Estimates only: a machine-learned model predicted what each named method would give, and no value below is a calculation or measurement. Some random noise has been added.

In this work, the relaxed separation work for W(110) deposited over a sheet density of 1.1e15 C atoms per cm² on TaN-terminated Ta2N(10-11) (ε-Fe2N type) (remark: not checked against measurements) at the estimated DFT-r2SCAN level is 3.17 J/m^2.
Modelling a pair made of Cu in an interstitial position and Mo in an interstitial position (Cu_i–Mo_i) in zinc-blende boron arsenide with estimated DFT-HSE06, one finds that the complex binding energy (neutral pair from neutral constituents, positive if bound) is 0.8 eV.
The estimated DFT-r2SCAN functional places the segregation energy (negative when the best interface site is more stable than a site inside the semiconductor) for the S-on-Si substitution placed at the Hf0.9Si0.1O1.45N0.36-on-SiGe(100) interface (remark: an idealized interface; a learned potential made the glass) at about -1.62 eV.
The interfacial work of separation (both surfaces relaxed, impurity retained by the one that binds it more strongly) for Rh(111) on Ti-terminated Ti3SiC2(0001) (312 MAX type) with 3.5 N atoms per square nanometre trapped beneath the film (remark: this method has passed no lab check, and failed one on pairs that react), according to estimated r2SCAN+rVV10, is 4.49 J/m^2.
The estimated r2SCAN+rVV10 functional places the work of separation (relaxed, with the impurity staying on whichever surface gives the lower energy) for Cu(111) bonded to NiGe(111) (MnP type) with 11.0 atoms of N per square nanometre in between (remark: this method has passed no lab check, and failed one on pairs that react) at about 1.27 J/m^2.
System: Ga on Si's site next to O on C's site in 4H-SiC (P63mc); functional: estimated DFT-HSE06; pair binding energy (energy released on pairing) for neutral defects: about 3.66 eV.
We report the estimated DFT-HSE06 binding energy (positive if they attract) (between neutral defects) for interstitial Pt paired with a Cl dopant on an O site in antiferrodistortive STO as -0.04 eV.
For the Bi(0001)/N-terminated TaN(10-12) (tungsten carbide structure) junction incorporating 1.1e15 atoms/cm² of Cl (remark: not checked against measurements), the interfacial work of separation at the estimated DFT-r2SCAN level of theory is about 0.6 J/m^2.
Checked the estimated DFT-HSE06 pairing energy (neutral defects, positive = bound) for the Cd_Ge–Li_Ge pair in diamond-cubic Ge (Fd3̄m) and got about 1.16 eV.
The estimated DFT-r2SCAN result for the relaxed separation energy per unit area of the Rh(111)-on-MoN(10-11) (δ-MoN type) interface carrying 1.1e15 atoms/cm² of S (remark: not checked against measurements) is 1.5 J/m^2.
The estimated DFT-HSE06 prediction for the interstitial trapping energy of a vacancy decorated with two Be on adjacent substitutional sites in diamond-cubic germanium (Fd3̄m, no. 227) with interstitial vanadium attached (remark: all defects neutral) is 2.40 eV.
The estimated DFT-r2SCAN work of separation after relaxation for Ti2N(101) (anti-rutile type) coated with Ag(001), with F at a dose of 8.8e14 cm^-2 at the boundary (remark: not checked against measurements) is 0.39 J/m^2.
What does estimated DFT-HSE06 give for the binding energy of the complex (neutral defects, energy released on pairing) of the vacancy–Hf complex (V_Ga–Hf_Ga) in wurtzite gallium mononitride? 2.9 eV.
Estimated DFT-r2SCAN interface segregation energy for the Sc_i defect at the interface between Pt3Si and SiGe(110) (remark: an idealized interface): -3.1 eV.
